Surrogate-model predictions

{"formula": "zircon-type ZrSiO4", "case": "In occupying one Si site in the first coordination shell of the Ba-on-Zr substitution", "xc": "ML-HSE06", "binding energy for Ba_Zr(0) + In_Si(0) → Ba_Zr–In_Si(0) [eV]": 0.53}
{"formula": "4H-SiC", "sg": "P63mc", "case": "nearest-neighbour configuration of Cr at an interstitial site and N at a site normally held by C", "xc": "ML-HSE06", "binding energy (positive if they attract) (Fermi level at the valence band's top) [eV]": -1.02}
{"formula": "h-BN", "sg": "P63/mmc", "case": "Lu_B-H_i pair", "xc": "ML-estimated HSE06", "binding energy (positive if they attract) (Lu_B(0) + H_i(-1) → Lu_B–H_i(-1)) [eV]": 1.19}
{"formula": "sinoite (Si2N2O)", "case": "nitrogen substituting for oxygen next to a Li_i interstitial", "xc": "estimated HSE06", "complex binding energy for total charge 0 [eV]": 1.3}